{"compound": "K2SrCaFe6O12", "space_group": "Pm, #6", "system": "at 300 kelvin", "method": "ML-r2SCAN meta-GGA", "kL (no isotope scattering) [W m⁻¹ K⁻¹]": 1.58}
{"compound": "Y2TlGa3O9", "space_group": "P21/m, #11", "system": "at 300 kelvin", "method": "ML-r2SCAN meta-GGA", "kL (no isotope scattering) [W m⁻¹ K⁻¹]": 4.9}
{"compound": "KAc(SO4)2", "space_group": "P-1, #2", "system": "temperature: 300", "method": "ML-r2SCAN meta-GGA", "lattice contribution to the thermal conductivity at room temperature (directional average, single isotope per element, r2SCAN + BTE) [W m⁻¹ K⁻¹]": 1.07}
{"compound": "Ca2La2SiSnO8", "space_group": "Ama2, #40", "system": "at 300 kelvin", "method": "ML-r2SCAN meta-GGA", "kL (no isotope scattering) [W m⁻¹ K⁻¹]": 1.63}
{"compound": "NaLuTeS", "space_group": "P3m1, #156", "method": "ML-r2SCAN meta-GGA", "lattice contribution to the thermal conductivity at room temperature (directional average, single isotope per element, r2SCAN + BTE) [W m⁻¹ K⁻¹]": 2.95}
{"compound": "Mg3Ga2As4", "space_group": "C2/c, #15", "method": "ML-r²SCAN+rVV10", "lattice contribution to the thermal conductivity at room temperature (directional average, single isotope per element, r2SCAN + BTE) [W m⁻¹ K⁻¹]": 1.51}
{"compound": "KB5Te8", "space_group": "I-4m2, #119", "system": "temperature: 300", "method": "ML-r²SCAN+rVV10", "lattice contribution to the thermal conductivity at room temperature (directional average, single isotope per element, r2SCAN + BTE) [W m⁻¹ K⁻¹]": 1.30}
{"compound": "AgBiO2", "space_group": "C2/m", "system": "temperature: 300", "method": "ML-r2SCAN meta-GGA", "lattice contribution to the thermal conductivity at room temperature (directional average, single isotope per element, r2SCAN + BTE) [W m⁻¹ K⁻¹]": 3.5}